{"compound": "R3̄m antimony(0001)/I4/mcm tribarium silicate (110)", "method": "ML-r2SCAN+rVV10", "remark": "this method failed a lab check", "ideal work of separation [J/m²]": 0.6}
{"compound": "C2/m niobium ditelluride (101̄)/I4̄3d bismuth orthosilicate (100), fit 2", "method": "ML-r2SCAN+rVV10", "remark": "this method failed a lab check", "ideal work of separation [J/m²]": 0.3}
{"compound": "Fm3̄m magnesium selenide (100)/Fm3̄m lithium oxide (111)", "method": "ML-r2SCAN+rVV10", "remark": "this method failed a lab check", "ideal work of separation [J/m²]": 0.4}
{"compound": "P63/mmc Tm(10-11) on Fm-3m MnSe(100)", "method": "ML-r2SCAN+rVV10", "remark": "this method failed a lab check", "ideal work of separation [J/m²]": 2.1}
{"compound": "R3̄c aluminum fluoride (101̄4)/P4̄m2 AlInP₂(100) [zincblende (110)]", "method": "ML-r2SCAN+rVV10", "remark": "this method failed a lab check", "ideal work of separation [J/m²]": 1.0}
{"compound": "R3̄m RbDyS₂(0001)/I4/mmm tungsten disilicide (110)", "method": "ML-r2SCAN+rVV10", "remark": "this method failed a lab check", "ideal work of separation [J/m²]": 0.3}
{"compound": "P3̄m1 tin diselenide (0001)/Fm3̄m yttrium phosphide (100)", "method": "ML-r2SCAN+rVV10", "remark": "this method failed a lab check", "ideal work of separation [J/m²]": 0.6}
{"compound": "F-43m AlAs(100) on Pm-3m SrTiO3(100)", "method": "ML-r2SCAN+rVV10", "remark": "this method failed a lab check", "ideal work of separation [J/m²]": 1.7}
{"compound": "Fm3̄m dirhodium phosphide (110)/R3̄m RbHoS₂(112̄0), fit 2", "method": "ML-r2SCAN+rVV10", "remark": "this method failed a lab check", "ideal work of separation [J/m²]": 1.2}
{"compound": "P6₃/mmc zirconium(0001)/Fm3̄m nickel disilicide (110)", "method": "ML-r2SCAN+rVV10", "remark": "this method failed a lab check", "ideal work of separation [J/m²]": 3.8}
{"compound": "Im3̄m chromium(100)/I4/mmm Ba₂ZrO₄(001)", "method": "ML-r2SCAN+rVV10", "remark": "this method failed a lab check", "ideal work of separation [J/m²]": 1.0}
{"compound": "P63/mmc MoTe2(0001) on F-43m InP(110)", "method": "ML-r2SCAN+rVV10", "remark": "this method failed a lab check", "ideal work of separation [J/m²]": 0.3}
{"compound": "F4̄3m gallium arsenide (100)/F4̄3m TiPtGe(110)", "method": "ML-r2SCAN+rVV10", "remark": "this method failed a lab check", "ideal work of separation [J/m²]": 2.3}
{"compound": "Fm-3m Co2MnSi(111) on Pnma CoB(210)", "method": "ML-r2SCAN+rVV10", "remark": "this method failed a lab check", "ideal work of separation [J/m²]": 4.7}
{"compound": "P4₂/mnm zinc fluoride (110)/P6₃/mmc gallium(II) sulfide (0001)", "method": "ML-r2SCAN+rVV10", "remark": "this method failed a lab check", "ideal work of separation [J/m²]": 0.2}
{"compound": "I4̄2d zinc tin phosphide (110)/Pnma antimony trisulfide (100)", "method": "ML-r2SCAN+rVV10", "remark": "this method failed a lab check", "ideal work of separation [J/m²]": 0.5}
{"compound": "I4/mmm protactinium(110)/P4₂/mnm molybdenum dioxide (101), fit 3", "method": "ML-r2SCAN+rVV10", "remark": "this method failed a lab check", "ideal work of separation [J/m²]": 3.8}
{"compound": "Fd3̄m LaPt₂(100)/Fm3̄m rubidium hexachloroplumbate (100)", "method": "ML-r2SCAN+rVV10", "remark": "this method failed a lab check", "ideal work of separation [J/m²]": 1.5}
{"compound": "Fm3̄m thorium(100)/F4̄3m SiGe(110)", "method": "ML-r2SCAN+rVV10", "remark": "this method failed a lab check", "ideal work of separation [J/m²]": 2.8}
{"compound": "P21/c Bi2O3(10-1) on I-43m Ca4Al6O13(100)", "method": "ML-r2SCAN+rVV10", "remark": "this method failed a lab check", "ideal work of separation [J/m²]": 1.0}
{"compound": "Pm3̄m HoTl(111)/Pnma titanium monosilicide (110), fit 2", "method": "ML-r2SCAN+rVV10", "remark": "this method failed a lab check", "ideal work of separation [J/m²]": 2.3}
{"compound": "I4/mmm strontium orthotitanate (001)/Pnma molybdenum trioxide (100)", "method": "ML-r2SCAN+rVV10", "remark": "this method failed a lab check", "ideal work of separation [J/m²]": 0.5}
{"compound": "Fm-3m Li2S(111) on P-4m2 CdZnTe2(100) [zincblende (110)]", "method": "ML-r2SCAN+rVV10", "remark": "this method failed a lab check", "ideal work of separation [J/m²]": 0.2}
{"compound": "P21/m ZrS3(001) on I4/mmm Sr4P2O(001)", "method": "ML-r2SCAN+rVV10", "remark": "this method failed a lab check", "ideal work of separation [J/m²]": 0.6}
{"compound": "Fm-3m LaSe(100) on Fm-3m Pd(111)", "method": "ML-r2SCAN+rVV10", "remark": "this method failed a lab check", "ideal work of separation [J/m²]": 2.8}
{"compound": "Fm3̄m lithium iodide (110)/P6/mmm SrPd₅(101̄0), fit 4", "method": "ML-r2SCAN+rVV10", "remark": "this method failed a lab check", "ideal work of separation [J/m²]": 1.3}
{"compound": "P4/mmm MnPt(110) on Fm-3m Al(111)", "method": "ML-r2SCAN+rVV10", "remark": "this method failed a lab check", "ideal work of separation [J/m²]": 3.7}
{"compound": "Pm-3m LaPb3(100) on R-3c Al2O3(01-12)", "method": "ML-r2SCAN+rVV10", "remark": "this method failed a lab check", "ideal work of separation [J/m²]": 1.1}
{"compound": "Fd3̄m silicon(110)/C2/m AlWO₄(201̄)", "method": "ML-r2SCAN+rVV10", "remark": "this method failed a lab check", "ideal work of separation [J/m²]": 1.5}
{"compound": "Pnma IrGe(011)/P6₃/mmc nickel antimonide (101̄0), fit 3", "method": "ML-r2SCAN+rVV10", "remark": "this method failed a lab check", "ideal work of separation [J/m²]": 1.7}
{"compound": "P6/mmm ThNi2(10-10) on Pm-3m NbRh3(100)", "method": "ML-r2SCAN+rVV10", "remark": "this method failed a lab check", "ideal work of separation [J/m²]": 5.3}
{"compound": "C2/m magnesium metavanadate (101̄)/Fm3̄m tantalum nitride (100)", "method": "ML-r2SCAN+rVV10", "remark": "this method failed a lab check", "ideal work of separation [J/m²]": 2.0}